Estimated by a model fitted to DFT

LaInO3(110) (Pnma)/CaNb2O6(100) (Pbcn) junction by ML-estimated r²SCAN+rVV10 -> work of separation 1.54 J m-2
Pb(001) on Zr-ended SrZrO3(010) (orthorhombic perovskite structure) by ML-estimated r²SCAN+rVV10 (remark: this method failed a lab check: a work of adhesion's change between two substrates) -> work of separation 0.61 J m-2
PdAs2(110) (Pa-3)/BaZrO3(110) (Pm-3m) junction by ML-estimated r²SCAN+rVV10 (remark: this method failed a lab check: work of separation) -> work of separation 1.2 J m-2
NbIr3(110) (Pm-3m)/ScPt(110) (Pm-3m) junction by ML-estimated r²SCAN+rVV10 -> work of separation 4.43 J m-2
Tl(10-10) (P63/mmc)/Al5C3N(0001) (P63/mmc) junction by ML-estimated r²SCAN+rVV10 (remark: this method failed a lab check: work of separation) -> work of separation 0.58 J m-2
Cu(111) on top of TiSi2(001) (C49 type) by ML-estimated r²SCAN+rVV10 (remark: this method has passed no lab check, and failed one on pairs that react) -> work of separation 2.96 J m-2
TmIn3(111) (Pm-3m)/Sn(101) (I41/amd) junction by ML-estimated r²SCAN+rVV10 -> work of separation 1.37 J m-2
KH(110) (Fm-3m)/Al2O3(100) (C2/m) junction by ML-estimated r²SCAN+rVV10 -> work of separation 0.85 J m-2
CaMg2N2(10-11) (P-3m1)/BaAl2Te4(100) (P4/nbm) junction by ML-estimated r²SCAN+rVV10 -> work of separation 0.3 J m-2
Ni(111) on top of HfO2(001) (tetragonal zirconia type) by ML-estimated r²SCAN+rVV10 (remark: this method failed a lab check: a work of adhesion's change between two substrates) -> work of separation 1.37 J m-2
Ni3Sn4(001) (C2/m)/NaBr(100) (Fm-3m) junction by ML-estimated r²SCAN+rVV10 (remark: this method failed a lab check: work of separation) -> work of separation 0.36 J m-2
Ta(110) on top of delafossite-structured PdCoO2(01−11) by ML-estimated r²SCAN+rVV10 (remark: this method has passed no lab check, and failed one on pairs that react) -> work of separation 4.41 J m-2
TaAs(101) (I41md)/Ga(001) (Cmce) junction by ML-estimated r²SCAN+rVV10 -> work of separation 1.85 J m-2
HoTl(110) (Pm-3m)/VTc(110) (Pm-3m) junction by ML-estimated r²SCAN+rVV10 -> work of separation 3.26 J m-2
Ca2Pt3O8(0001) (R-3m)/RbSmO2(0001) (R-3m) junction by ML-estimated r²SCAN+rVV10 -> work of separation 1.05 J m-2
NbIr(100) (P4/mmm)/BaSe(100) (Fm-3m) junction by ML-estimated r²SCAN+rVV10 (remark: this method failed a lab check: work of separation) -> work of separation 1.51 J m-2
Ag(001) on top of ZrO2(110) (polar orthorhombic hafnia type) by ML-estimated r²SCAN+rVV10 (remark: this method failed a lab check: a work of adhesion's change between two substrates) -> work of separation 0.92 J m-2
FeAl6(001) (Cmcm)/Cu2SiS3(010) (Cc) junction by ML-estimated r²SCAN+rVV10 (remark: this method failed a lab check: work of separation) -> work of separation 1.15 J m-2
Be(10-11) (P63/mmc)/LaGa2(0001) (P6/mmm) junction by ML-estimated r²SCAN+rVV10 -> work of separation 2.38 J m-2
Mo(100) (Im-3m)/YH2(110) (Fm-3m) junction by ML-estimated r²SCAN+rVV10 -> work of separation 2.35 J m-2
Ca(001) on top of FeB-structured HfSi(111) by ML-estimated r²SCAN+rVV10 (remark: this method has passed no lab check, and failed one on pairs that react) -> work of separation 1.74 J m-2
Al(100) (Fm-3m)/YGe3(001) (Cmcm) junction by ML-estimated r²SCAN+rVV10 -> work of separation 1.75 J m-2
TbHg(111) (Pm-3m)/YbHg(111) (Pm-3m) junction by ML-estimated r²SCAN+rVV10 -> work of separation 2.57 J m-2
TiSi(001) (Pnma)/Cr3C2(101) (Pnma) junction by ML-estimated r²SCAN+rVV10 -> work of separation 3.68 J m-2
Re(10-11) (P63/mmc)/ZrH2(101) (I4/mmm) junction by ML-estimated r²SCAN+rVV10 -> work of separation 3.81 J m-2
Na(110) (Im-3m)/W(110) (Pm-3n) junction by ML-estimated r²SCAN+rVV10 -> work of separation 1.51 J m-2
Al(111) on top of orthorhombic perovskite-structured LaInO3(010) by ML-estimated r²SCAN+rVV10 (remark: this method failed a lab check: a work of adhesion's change between two substrates) -> work of separation 2.74 J m-2
PaN(100) (Fm-3m)/YNi2(100) (Fd-3m) junction by ML-estimated r²SCAN+rVV10 -> work of separation 3.05 J m-2
P6/mmm TaB2(0001) on Pm-3m YbHg(110) by ML-estimated r²SCAN+rVV10 -> work of separation 3.03 J m-2
AgSbF6(110) (Ia-3)/HoAuSn(110) (F-43m) junction by ML-estimated r²SCAN+rVV10 -> work of separation 2.91 J m-2
HfIr3(111) (Pm-3m)/ThN(111) (Fm-3m) junction by ML-estimated r²SCAN+rVV10 -> work of separation 4.41 J m-2
P-3m1 CaMg2N2(0001) on Ima2 Ba2In2O5(100) by ML-estimated r²SCAN+rVV10 -> work of separation 1.53 J m-2